These calculated values have been blurred a little, so none is exact.

Property: energy barrier for three-dimensional migration; system: diffusion of silicon-site antimony via silicon vacancies in silicon (q = +1); approximate DFT-r2SCAN value: 0.88 eV.
Question: For Zr migration by the interstitial mechanism in AlN (P63mc, wurtzite, charge +2), what is the E_mig within the (0 0 1) plane in approximate DFT-HSE06? Answer: 2.33 eV.
When interstitial silver diffusion in α-quartz germania (No. 152, q = +1) is treated with approximate DFT-r2SCAN, the migration barrier height along [0 0 1] is 0.04 eV.
The value we adopt for the approximate DFT-r2SCAN energy barrier for three-dimensional migration of interstitial fluorine diffusion in zinc telluride (q = -1) is 1.0 eV.
For the energy barrier for three-dimensional migration for Hf migration by the interstitial mechanism in ZnTe (F-43m, zinc-blende, charge +1, unpaired electrons: 3) (remark: The search reached its limit of time before it had tried every likely hop, so a lower path is likelier than usual; If the spin changes on the way, to 1 unpaired electrons, the barrier in r2SCAN could be as low as 0.99 eV), the approximate DFT-HSE06 value is about 2.19 eV.
The energy barrier for three-dimensional migration for interstitial lithium diffusion in garnet Y3Al5O12 (No. 230, q = +1), according to approximate DFT-r2SCAN, is 0.4 eV.
For Ti migration by the interstitial mechanism in Sc2O3 (Ia-3, bixbyite, charge +2, unpaired electrons: 2), the energy barrier for three-dimensional migration expected from approximate DFT-r2SCAN is 2.3 eV.
Using approximate DFT-HSE06, we find that the energy barrier for three-dimensional migration for interstitial germanium diffusion in bixbyite scandia (No. 206, q = 0) is about 1.7 eV.
Applied to interstitial cobalt diffusion in anatase titania (No. 141, q = +3, unpaired electrons: 2), approximate DFT-r2SCAN gives the energy barrier for three-dimensional migration as about 1.28 eV.
For reference, the approximate DFT-r2SCAN energy barrier for three-dimensional migration for diffusion of silicon-site selenium via silicon vacancies in silicon (q = +1, unpaired electrons: 1) (remark: The lowest form's or the saddle's largest moves, in the smaller cell and then in HSE06, add up to over 0.8 Å, so HSE06's value is less sure) is about 1.98 eV.
Checked the approximate DFT-r2SCAN migration barrier height along [0 0 1] for La migration by the interstitial mechanism in GeO2 (P3121, α-quartz, charge +3) and got about 0.96 eV.
The approximate DFT-HSE06 E_mig within the (0 0 1) plane for interstitial silver diffusion in zinc(II) oxide (q = +1) is about 0.3 eV.
Our approximate DFT-HSE06 estimate of the energy barrier for three-dimensional migration for Ti migration by the vacancy mechanism in GaAs (F-43m, zinc-blende, on Ga's site, paired with a vacancy of Ga, charge -2) is 1.60 eV.
Density functional theory with approximate DFT-r2SCAN puts the migration barrier height along [0 0 1] for Fe migration by the interstitial mechanism in Al2O3 (R-3c, corundum, charge +2) (remark: At the highest saddle the closed shell isn't the lowest electronic state; If the spin changes on the way, to 4 unpaired electrons, the barrier in r2SCAN could be as low as 3.06 eV; If the spin changes on the way, to 4 unpaired electrons, the barrier in HSE06 could be as low as 2.54 eV; If the spin changes on the way, to 2 unpaired electrons, the barrier in r2SCAN in the smaller cell could be as low as 3.61 eV) at about 4.92 eV.
Based on approximate DFT-r2SCAN, the energy barrier for three-dimensional migration for diffusion of arsenic-site nitrogen via arsenic vacancies in aluminum arsenide (q = -1) is estimated at 2.2 eV.
